We used a machine-learned model to estimate what the named method would give for every value below; these are not calculations or measurements. Some random noise has been added.

Density functional theory with ML-predicted r²SCAN puts the best-site segregation energy for an interstitial aluminum atom at the Gd3Si5/Ge(001) interface (remark: an idealized interface) at -3.3 eV.
The ML-predicted r²SCAN data give the best-site segregation energy for the Zn_Ge substitutional defect at an interface site in the LaGe/Ge(001) stack (remark: an idealized interface) as about -0.9 eV.
Property: segregation energy (minimum dopant energy over interface sites minus its energy within the semiconductor); system: an interface between Ga and Ge(001) containing zirconium at an interstitial site (remark: an idealized interface); ML-predicted r²SCAN value: about -3.18 eV.
Within ML-predicted r²SCAN, the solute segregation energy (energy with the dopant at its preferred interface site less that with it in the semiconductor) for a single bismuth atom replacing Si placed at the Ru (hcp)-on-Si(111) interface (remark: an idealized interface) comes to -1.21 eV.
System: substitutional tellurium on the Si site at the interface of IrO2 (rutile type) on Si(001) (remark: an idealized interface); functional: ML-predicted r²SCAN; energy of segregation (dopant at the optimal interface site minus dopant in the semiconductor): -2.3 eV.
Evaluating the best-site segregation energy (interface minus semiconductor interior) for the carbon-on-Si substitution at an interface site in the CuAl/Si(001) stack (remark: an idealized interface) with ML-predicted r²SCAN gives about -0.7 eV.
The short answer is that the ML-predicted r²SCAN interfacial dopant segregation energy for nitrogen occupying one Ge site at the Lu3Si5/Ge(111) interface (remark: an idealized interface) is -4.1 eV.
Entry for the As_Si substitutional defect located at the Si(001)/EuSi2 boundary (remark: an idealized interface): ML-predicted r²SCAN bulk-to-interface segregation energy = -1.4 eV.
Using ML-predicted r²SCAN, we find that the interface segregation energy (lowest-energy interface site minus semiconductor bulk site) for the Sb_Si substitutional defect at the interface that Si(001) forms with Cr (remark: an idealized interface) is about -0.25 eV.
Turning to interstitial manganese located at the SiGe(001)/Sc boundary (remark: an idealized interface), the ML-predicted r²SCAN interface segregation energy amounts to -1.3 eV.
Q: What is the ML-predicted r²SCAN dopant segregation energy (positive if the dopant prefers the semiconductor interior to every interface site) for an interstitial tantalum atom at the interface of Na on Si(001) (remark: an idealized interface)? A: about -1.5 eV.
The table lists the ML-predicted r²SCAN segregation energy (dopant energy at the best interface site minus that inside the semiconductor) for a substitutional aluminum atom located at the Ge(111)/Cr boundary (remark: an idealized interface) as about -0.8 eV.
